ML-DD-RSH-CAM gives Liᵢ in monoclinic ordered Sc₂Se₀.₅S₂.₅ (#12) (remark: further charges may be stable) a transition level above valence band (+1/0) of 1.37 eV. ML-HSE06 gives Cr on Y's site in YVO2(SeO3)2 (P21/c) (remark: further charges may be stable) a transition level above valence band (+1/0) of 0.42 eV. ML-HSE06 gives N on Si's site in Ba2Si3O8 (P21/c) (remark: further charges may be stable) a transition level above valence band (+1/0) of 1.87 eV. ML-HSE06 gives Co(Mg) in rhombohedral MgBa₂C₆O₆N₆ (#148) (remark: further charges may be stable) a transition level above valence band (+1/0) of 0.81 eV. ML-DD-RSH-CAM gives Va(F) in triclinic PuNaF₅ (#2) (remark: further charges may be stable) a transition level above valence band (+1/0) of 4.77 eV. ML-HSE06 gives O vacancy in ZnAl2O4 (Pnma) (remark: further charges may be stable) a transition level above valence band (+1/0) of 3.34 eV. ML-r²SCAN+rVV10 with HSE06 band edges predicts that As on Cs's site in CsRb2As (Fm-3m) (remark: further charges may be stable) has a transition level above valence band (+1/0) of 0.37 eV. ML-r²SCAN with HSE06 band edges gives Tm(Zn) in orthorhombic ordered Mg₀.₅Zn₀.₅O (#26) (remark: further charges may be stable; 4f levels left out) a transition level above valence band (+1/0) of 3.76 eV. ML-r²SCAN with HSE06 band edges predicts that a vanadium-on-Zn substitution in rhombohedral GaZnAsS (#160) (remark: further charges may be stable) has a transition level above valence band (+1/0) of 0.72 eV. ML-r²SCAN with HSE06 band edges gives Ge vacancy in Ca4Mg3Al6Ge5P16 (P-3m1) (remark: further charges may be stable) a transition level above valence band (+1/0) of 0.24 eV. ML-HSE06 predicts that Sn on In's site in ZrAuIn (F-43m) (remark: further charges may be stable) has a transition level above valence band (+1/0) of 0.61 eV. ML-HSE06 predicts that Liᵢ in monoclinic V₂O₁₁Se₂ (#15) (remark: further charges may be stable) has a transition level above valence band (+1/0) of 2.59 eV. ML-HSE06 predicts that Zr on Y's site in SrY2Se4 (P2/c) (remark: further charges may be stable) has a transition level above valence band (+1/0) of 1.88 eV. ML-HSE06 gives S on P's site in CdSbP (C2) (remark: further charges may be stable) a transition level above valence band (+1/0) of 0.71 eV. ML-r²SCAN with HSE06 band edges predicts that Mo(Li) in rhombohedral octalithium plumbate (#148) (remark: further charges may be stable) has a transition level above valence band (+1/0) of 3.13 eV. ML-HSE06 gives I(Se) in orthorhombic Th₂Se₅ (#60) (remark: further charges may be stable) a transition level above valence band (+1/0) of 1.39 eV.